| Compound | Symmetry | Functional | Cohesive energy Ec [eV/atom] |
|---|---|---|---|
| NaCoO2 | C2/m | ML-r²SCAN | 4.40 |
| PdSP | C2/m | ML-r2SCAN+rVV10 | 4.08 |
| InAlSe3S2 | Cc | ML-r²SCAN | 3.44 |
| CuSnO2 | I-42d | ML-r²SCAN | 4.19 |